Estimates, from a fitted model

For each compound: ML-estimated second-order elastic constant C12 [GPa]; ML-estimated heat conductivity [W/(m K)]; ML-estimated formation enthalpy [eV/at.]
ordered Cs$_{0.5}$Rb$_{0.5}$Cl: 7.9 0.92 -2.27
Cd$_{3}$MnSe$_{4}$: 44.1 3.03 -0.74
Mg$_{3}$TbRbSe$_{5}$: 26.2 1.79 -1.68
LiI$_{0.8}$Br$_{0.2}$: 15.1 0.85 -1.48
Co$_{1.275}$Ru$_{0.425}$Sn (P6$_{3}$/mmc, no. 194): 135 14.1 -0.12
Fe$_{0.16}$Ni$_{0.84}$: 153 108 -0.08
NdNaCs$_{2}$F$_{6}$: 20.3 0.94 -3.57
Ta$_{2}$CoPb$_{3}$O$_{9}$: 91 1.54 -2.14
Mn$_{2.43}$Fe$_{0.47}$Cd$_{0.0036}$Ca$_{0.1164}$Ga$_{1.98}$Si$_{3}$O$_{12}$: 111 3.54 -2.62
Nb3Pt0.6Pd0.4: 123 8.2 -0.33
Cd2Si (Fm-3m): 42.1 10.5 0.03
Pd0.5Mo0.5: 156 43.7 -0.07
Nb$_{0.0364}$Zr$_{0.8726}$B$_{2}$ (P6/mmm, no. 191): 57 95 -1.04
Ru$_{3}$Nd$_{3}$Al$_{2}$Si: 73 7.9 -0.65
Ti$_{2}$Er$_{2}$S$_{7}$: 46.8 0.94 -1.84
CsZnF3: 34.0 2.01 -2.86